| Crystal | Space group | Case | Functional | Remark | Result |
|---|---|---|---|---|---|
| CaIr2Si2 | I4/mmm | - | ML-r2SCAN | - | intrinsic resistivity at 300 K 13 μΩ·cm |
| Cu<sub>6</sub>Ni<sub>3</sub>Pd<sub>3</sub>Ru<sub>6</sub>S<sub>2</sub>O<sub>2</sub> | I4/mmm | - | ML-PBEsol + SOC | - | intrinsic resistivity at 300 K 34 μΩ·cm |
| BeAl<sub>4</sub>S<sub>7</sub> | R3 | - | ML-HSE06 | - | ε<sub>∞</sub> 4.5 |
| La8AuGe5 | I-4 | (110) surface | ML-RPBE | - | RPBE ΔE<sub>ads</sub>(*H) -0.7 eV |
| β-Al<sub>0.5</sub>In<sub>0.25</sub>Ga<sub>1.25</sub>O<sub>3</sub>/β-Al<sub>0.75</sub>Ga<sub>1.25</sub>O<sub>3</sub> heterojunction, strained to β-Al<sub>1.25</sub>In<sub>0.5</sub>Ga<sub>0.25</sub>O<sub>3</sub> (−201) | - | - | an ML model of a dielectric-dependent hybrid + SOC | this method failed a lab check | conduction band offset E<sub>c</sub>(β-Al<sub>0.75</sub>Ga<sub>1.25</sub>O<sub>3</sub>) − E<sub>c</sub>(β-Al<sub>0.5</sub>In<sub>0.25</sub>Ga<sub>1.25</sub>O<sub>3</sub>) 0.3 eV |
| RuIrBe<sub>2</sub>GaGe | R-3m | - | ML-r2SCAN | - | Drude plasma frequency 4.4 eV |
| Hf(0001) on Li3PO4(110) (lithiophosphate structure) | - | - | ML-r2SCAN+rVV10 with HSE06 band edges | - | Schottky barrier to the conduction band 3.4 eV |
| K<sub>7</sub>Ba<sub>5</sub>Cu<sub>7</sub>O<sub>12</sub> | P-1 | - | ML-r2SCAN+U | - | elastic shear modulus 18 GPa |